Calculated results with some random noise added

1. monoclinic HfO2, one S atom in place of a host O atom next to the V_O defect: approximate HSE06 (remark: a level of S_O–v_O may be missing) binding energy (positive if they attract) (S_O(+2) + v_O(+2) → S_O–v_O(+4)) 0.69 eV
2. diamond cubic Si, B at a site normally held by Si directly beside N occupying one Si site: approximate HSE06 complex binding energy for total charge 0 0.2 eV
3. 4H-SiC, O_C substitutional defect with a single Sc atom replacing Si as its nearest neighbour: approximate HSE06 fixed-charge binding energy (q = -1) 1.72 eV
4. low quartz (SiO2), Al on Si's site next to Ga on Si's site: approximate HSE06 binding energy for all-neutral constituents 0.66 eV